compound, symmetry, functional, result
Sr2CaIn12O21, "P63/m, No. 176", ML-HSE06, electronic permittivity 3.9
MnFeCaO4, "P21, No. 4", ML-r²SCAN+U and HSE06, electronic permittivity 5.0
ordered Ba0.5Ca0.5LaOF3, "R3m, No. 160", ML-r2SCAN, electronic permittivity 2.9
Ta2O3I4, "C2/m, No. 12", ML-r2SCAN, electronic permittivity 6.0
InGaO3, R-3, ML-r²SCAN and r²SCAN+rVV10, electronic permittivity 4.2
NbON, "C2/m, No. 12", ML-HSE06, electronic permittivity 6.8
ordered Cs0.5K0.5CO2, "P3121, No. 152", ML-HSE06, electronic permittivity 2.2
BaGe(AsO4)2, "C2/m, No. 12", ML-r2SCAN, electronic permittivity by r2SCAN 3.1
ZnAl2SiAs4, C2/c, ML-r2SCAN, electronic permittivity by r2SCAN 10
K11NbCu3SbO12, P-3m1, ML-r2SCAN, electronic permittivity by r2SCAN 3.2
CoPuF6, "R-3, No. 148", ML-r²SCAN+U and HSE06, electronic permittivity 2.5
Sr2TaN3, "Cmce, No. 64", ML-HSE06, electronic permittivity 5.0
WBaO4, "P2/c, No. 13", ML-r2SCAN, electronic permittivity by r2SCAN 3.7
Pb3W2O9, "R-3c, No. 167", ML-HSE06, electronic permittivity 5.2
MgV2O6, "C2/m, No. 12", ML-r2SCAN, electronic permittivity by r2SCAN 4.5
Sc(BH3)Cl3, "P-1, No. 2", ML-r²SCAN and r²SCAN+rVV10, electronic permittivity 3.1